Crystal, Symmetry, Case, Theory, Remark, Result
Sr4Sb2Se, R3, -, ML-r2SCAN+rVV10, -, average electron effective mass 0.42 m0
ZrVSi/CdZnTe₂(001) metal-semiconductor junction, -, -, ML-r2SCAN with HSE06 band edges, this method failed a lab check, n-type Schottky barrier height 0.74 eV
MnMo₃B₄, Pm, "neutral vacant Mn site (VMn), Mn-rich regime", ML-r²SCAN, -, ΔEf 1.46 eV
a-Si₃₅.₅Al₂.₃O₃₈N₂₄.₃, -, -, ML-r2SCAN+rVV10, a learned potential made the glass, volumetric mass density 2.65 g/cm³
ordered Ca₀.₇₅Sr₀.₂₅TiO₃, I4mm, substitutional La on the Ca site (LaCa), "an ML model of the study of a defect (r2SCAN, against HSE06's band edges)", further charges may be stable, "E_form (mid-gap Fermi level, growth conditions favoring the defect) -1.90 eV"
Ti₅NbIr₂(001) slab, P-4m2, -, ML-r²SCAN, -, surface energy γ 2.33 J/m2
MgB₂(10-11) contact on LaLuO₃(100), -, -, ML-r2SCAN+rVV10 with HSE06 band edges, this method failed a lab check, n-type Schottky barrier height 2.48 eV
film of Co(0001) on corundum-type Ga₂O₃(11−20), -, -, ML-r2SCAN+rVV10 with HSE06 band edges, -, n-type Schottky barrier height 0.89 eV
"film of AlTaO₄(001) on Ag(111), coincidence cell 3", -, -, ML-r2SCAN+rVV10, this method failed a lab check, work of interfacial separation 0.73 J/m2
Sc5Pd4Ga4, I4/m, -, ML-r²SCAN, -, ωp 3.01 eV
"yttrium-zirconium-copper amorphous alloy (38 at.% Y, 33 at.% Zr and 29 at.% Cu)", -, -, ML-r²SCAN, a learned potential made the glass, formation energy 0.01 eV/atom
GaAsO₂, P6₃/mmc, -, ML-r²SCAN, -, incompressibility 163 GPa
ZrSi(010) contact on SrGeO₃(11-1), -, -, ML-r2SCAN+rVV10 with HSE06 band edges, this method failed a lab check, n-type Schottky barrier height 0.76 eV
"a-Si₀.₀₅₈B₀.₉₄₂:H (31 at.% H, 1.876 g/cc)", -, -, ML-r2SCAN+rVV10, a learned potential made the glass, formation energy 0.11 eV/atom
"In₀.₃₁₂₅Ga₀.₆₈₇₅As/In₀.₁₈₇₅Al₀.₆₂₅Ga₀.₁₈₇₅As₀.₄₃₇₅Sb₀.₅₆₂₅ heterojunction, pseudomorphic on InAs(001)", -, -, ML-HSE06 + spin-orbit coupling, this method failed a lab check, valence-band offset (first layer minus the second layer) 0.09 eV
film of Pt₃Sn(111) on β-gallia-type Ga₂O₃(100), -, -, ML-r2SCAN+rVV10 with HSE06 band edges, -, n-type Schottky barrier height 1.05 eV